Compound, Symmetry, Case, Functional, Surface energy [J/m^2]
Os6Tc4V3Ti2Sc5(101) surface, "I4/mmm, tetragonal", -, ML-PBEsol, 2.8
Cd2ZnS3, Cc, (33-1) surface, ML-r²SCAN+rVV10, 0.6
ZrSc3O(100) surface, "Pm-3m, cubic", -, ML-r²SCAN+rVV10, 1.4
TiAlLaBaO6(01-15) surface, "R3, rhombohedral", -, ML-r2SCAN, 1.3
SnIrN, P21/c, (100) surface, ML-r²SCAN+rVV10, 0.9
C3H4Cl2N4O4(010) surface, "Cc, monoclinic", -, ML-r2SCAN, 0.1
Ba6GaBe2, P-62m, (11-21) surface, ML-r²SCAN+rVV10, 0.4
Sn3Li4O8(0001) surface, "R-3m, rhombohedral", -, ML-r2SCAN, 0.5
C15H22AlNO, P-1, (1-10) surface, ML-r²SCAN+rVV10, 0.1
Al2CuIr2FeZr2(100) surface, "P-4m2, tetragonal", -, ML-r2SCAN, 2.0
Mg3SeTe2(20-21) surface, "P-3m1, trigonal", -, ML-r2SCAN, 0.4
La2Cu7SbAu6(101) surface, "Pnma, orthorhombic", -, ML-PBEsol, 1.1
Cd4Be3Ca2As6(001) surface, "Pm, monoclinic", -, ML-r2SCAN, 0.5
Fe7MnSi4(011) surface, "Pmmm, orthorhombic", -, ML-r2SCAN, 1.9
Ga5Sr(101) surface, "Pnma, orthorhombic", -, ML-r2SCAN, 0.7
CoYAs(100) surface, "P4/mmm, tetragonal", -, ML-r2SCAN, 1.4